Machine-learning estimates (not calculations):

ZnBeCa in P4/nmm, #129 by ML-r²SCAN => estimated band gap 0.0 eV
ScS(100)/ferroelectric orthorhombic ZrO$_{2}$(100) junction by ML-r2SCAN+rVV10 (remark: this method failed a lab check) => work of separation 1.5 J/m²
SnRb$_{2}$Te$_{4}$ in P-31m, #162, point defect v$_\text{Sn}$ by ML-r2SCAN+rVV10 with HSE06 band edges (remark: further charges may be stable) => transition level above valence band (+1/0) 0.4 eV
LaSc$_{0.25}$Al$_{0.75}$O$_{3}$/SrGe$_{0.75}$Ti$_{0.25}$O$_{3}$ heterojunction (substrate: CaTiO$_{3}$(001)) by an ML model of a dielectric-dependent hybrid + SOC (remark: this method failed a lab check) => electron barrier from the first layer into the second -1.6 eV
Ge$_{0.78125}$Si$_{0.21875}$/Ga$_{0.125}$In$_{0.875}$P heterojunction (substrate: GaAs(001)) by ML-HSE06 + SOC (remark: this method failed a lab check) => hole barrier from the first layer into the second 0.7 eV
Al$_{2}$RhLi in Fm-3m, #225 by ML-GGA-PBEsol => phonon-limited resistivity at 300 K 8 μΩ cm
MgF$_{2}$(100) grown on CaSO$_{4}$(010) by ML-r2SCAN+rVV10 with HSE06 band edges => valence offset (film less substrate) -2.4 eV
monolayer SnSe2 on TiSe2 by ML-r2SCAN+rVV10 => unrelaxed work of separation 0.2 J/m²